Au2SiSe3 in P2_1/c, substitutional iron impurity at the silicon site (Fe_Si), in the growth that favours it most | ML-r²SCAN with HSE06 band edges (remark: further charges may be stable) | formation energy with Fermi level in mid gap 0.71 eV
AgCuAl2Te4 in I-4, substitutional lanthanum impurity at the copper site (La_Cu), in the growth that favours it most | ML-r²SCAN+rVV10 with HSE06 band edges (remark: further charges may be stable) | formation energy with Fermi level in mid gap 3.47 eV